Estimates for ideal, clean interfaces

Calculations on an Al(110)/PtIn2(111) stack with ML-predicted r2SCAN+rVV10 yield an interface separation energy of 1.84 J/m^2. With ML-predicted r2SCAN+rVV10, we obtain for Cmcm CaSO4(010) on I23 Bi12SiO20(100) an interface separation energy of 0.51 J/m^2. Calculations on an Y3Ge5(001)/Al5C3N(0001) stack with ML-predicted r2SCAN+rVV10 (remark: this method failed a lab check: work of separation) yield an interface separation energy of 0.92 J/m^2. Calculations on a Cu3Al(100)/Ag4SiO4(110) stack with ML-predicted r2SCAN+rVV10 (remark: this method failed a lab check: work of separation) yield an interface separation energy of 2.46 J/m^2. With ML-predicted r2SCAN+rVV10, we obtain for a KZnF3(110)/Rb2HgO2(001) stack an interface separation energy of 0.27 J/m^2. With ML-predicted r2SCAN+rVV10, we obtain for a HoTe(100)/SrNb4O6(001) stack an interface separation energy of 1.67 J/m^2. With ML-predicted r2SCAN+rVV10, we obtain for a CoSi(110)/MgTe2O5(001) stack (remark: this method failed a lab check: work of separation) an interface separation energy of 0.95 J/m^2. Calculations on P63/mmc Ru(0001) on Pnma GdAlO3(110) with ML-predicted r2SCAN+rVV10 (remark: this method failed a lab check: work of separation) yield an interface separation energy of 1.39 J/m^2. Calculations on P63/mmc Hf3Al3C5(0001) on P4/nmm SrTiN2(001) with ML-predicted r2SCAN+rVV10 (remark: this method failed a lab check: work of separation) yield an interface separation energy of 1.16 J/m^2. With ML-predicted r2SCAN+rVV10, we obtain for a Bi2O2Se(103)/LiZnP(110) stack an interface separation energy of 0.76 J/m^2. With ML-predicted r2SCAN+rVV10, we obtain for a Lu(10-11)/MgTa2O6(100) stack (remark: this method failed a lab check: work of separation) an interface separation energy of 2.37 J/m^2. Calculations on a NdB6(111)/Ir(110) stack with ML-predicted r2SCAN+rVV10 yield an interface separation energy of 3.51 J/m^2.